Calculated results with some random noise added

At the approximate HSE06 level, a V_O vacancy beside a F atom occupying an O site in HfO2 (Pca21) shows a position of the -1/-3 level above the VBM of 5.13 eV.
At the approximate HSE06 level, Cl atom at an interstitial site with charge +1 in Si (diamond-cubic) (remark: The program warned of excitonic_instability at the lowest form or on the highest hop, so an electronic state may not be the lowest; At the highest saddle the closed shell isn't the lowest electronic state) shows a long-range migration barrier (in all three dimensions) of 2.58 eV.
At the approximate HSE06 level, a Ti_Al substitution beside Ca substituting for Al in sapphire (Al2O3) shows a binding energy (positive if they attract) (Ca_Al(+1) + Ti_Al(+1) → Ca_Al–Ti_Al(+2)) of -0.21 eV.
At the approximate HSE06 level, a nearest-neighbor pair of a V_Si vacancy and phosphorus at a silicon site in HfSiO4 (I41/amd) (remark: P_Si–v_Si(-3) may not be converged; P_Si–v_Si(-5) has rearranged away from the named sites; P_Si–v_Si(-5) may not be converged; P_Si–v_Si can rearrange into a lower defect) shows an energy of the -3/-5 transition above the valence band top of 6.9 eV.
According to approximate HSE06, the S vacancy adjacent to the S monovacancy in molybdenite (MoS2) (P63/mmc) (remark: v_S–v_S(-3) has its parts in two layers) has a binding energy (positive if they attract) (Fermi level at the conduction band's bottom) of 0.21 eV.
According to approximate HSE06, the first-neighbour pair formed by one F atom in place of a host N atom and the Sc-on-Ga substitution in wurtzite GaN has a binding energy at E_F = the conduction band's bottom of 0.27 eV.
According to approximate HSE06, C substituting for Si beside substitutional C on the Si sublattice in alpha-quartz SiO2 (P3221) (remark: the host may rearrange around C_Si–C_Si(-2); some electrons of C_Si–C_Si(-2) may be the host's own; some electrons of C_Si(-2) may be the host's own; the host may rearrange around C_Si(-2)) has a pair binding energy for a Fermi level at the conduction band's bottom of 0.99 eV.
According to approximate HSE06, a vacant Ga site beside C at an As site in zinc-blende GaAs (remark: C_As–v_Ga(0) can rearrange into a lower defect; the host may rearrange around C_As–v_Ga(0); C_As–v_Ga can rearrange into a lower defect; v_Ga can rearrange into a lower defect) has a neutral-state association energy of 0.4 eV.